| Crystal | Theory | Remark | Hole barrier from the first layer into the second [eV] |
|---|---|---|---|
| InₓGa₁₋ₓSb (x = 0.4375)/Hg₀.₄₃₇₅Cd₀.₀₆₂₅Mg₀.₅S₀.₄₃₇₅Te₀.₅₆₂₅ interface, strained to AlP (110) | ML-HSE06 + spin-orbit coupling | this method failed a lab check | 1.33 |
| Al0.125Ga0.875N/Mg0.25Cd0.125Zn0.625O on ZnO(10−10) | ML-HSE06 + spin-orbit coupling | this method failed a lab check | 0.13 |